Estimates for ideal, clean interfaces

## MgPd(100)/CrO₂(100) interface
ML-estimated r²SCAN+rVV10 results
W_sep: 2.93 J m⁻²

## ZnCr₂O₄(100)/cubic C(100) interface
ML-estimated r²SCAN+rVV10 results
W_sep: 4.91 J m⁻²

## MgAg(110)/Ir₃Si(110) interface
ML-estimated r²SCAN+rVV10 results
W_sep: 3.81 J m⁻²

## Fm-3m Na2Te(110) on Pnnm FeAs2(010)
ML-estimated r²SCAN+rVV10 results
W_sep: 0.48 J m⁻²